Surrogate-model predictions

formula, space group, case, theory, remark, result
hexagonal SiC, P63mc, "P hopping between interstitial positions, 4H, net charge +5", ML-estimated r2SCAN, -, migration barrier 2.83 eV
beta-Si3N4, -, complex of Y incorporated on the Si sublattice and O at an interstitial site, estimated HSE06, shallow levels aren't counted, transition level above valence band (+1/0) 0.31 eV
α-Al2O3, R-3c, Re on Al's site next to Ta on Al's site, ML-estimated HSE06, shallow levels aren't counted, transition level above valence band (+3/+2) 3.5 eV
zincblende Si0.5Ge0.5, F-43m, "complex of Sb incorporated on the Si sublattice and K at an interstitial site, ordered alloy phase", estimated HSE06, -, binding energy (positive if they attract) (Fermi level at the valence band's top) -0.27 eV
tetragonal ordered In0.5Ga0.5As, P-4m2, "Zn hopping between interstitial positions, ordered zinc-blende, net charge 0", estimated r2SCAN, -, migration barrier 0.56 eV
monoclinic ordered Hf0.5Zr0.5O2, Pc, "complex of C incorporated on the O sublattice and Li at an interstitial site, ordered alloy phase", surrogate HSE06, -, binding energy (positive if they attract) (C_O(+2) + Li_i(+1) → C_O–Li_i(+3)) -0.05 eV
trigonal La2O3, P-3m1, "vacancy-assisted diffusion of substitutional P on La sites, hexagonal, singly negative", ML-predicted HSE06, -, migration barrier 2.35 eV
Si2N2O, Cmc21, B on Si's site next to Ti on Si's site, ML-HSE06, -, binding energy (positive if they attract) (B_Si(-1) + Ti_Si(0) → B_Si–Ti_Si(-1)) 0.32 eV
beta-Ga2O3, C2/m, La on Ga's site next to Sn on Ga's site, surrogate HSE06, shallow levels aren't counted, transition level below conduction band (+2/+1) 3.86 eV
alpha-quartz SiO2, P3221, complex of Be at an interstitial site and K at an interstitial site, ML-HSE06, -, binding energy (positive if they attract) (Be_i(+2) + K_i(+1) → Be_i–K_i(+3)) -1.49 eV
zincblende ZnSe, -, complex of Ti incorporated on the Zn sublattice and C at an interstitial site, ML-predicted HSE06, shallow levels aren't counted, transition level below conduction band (+2/+1) 1.67 eV
cubic Cu2O, Pn-3m, "Ca hopping between interstitial positions, cuprite, doubly positive", estimated HSE06, -, migration barrier 0.33 eV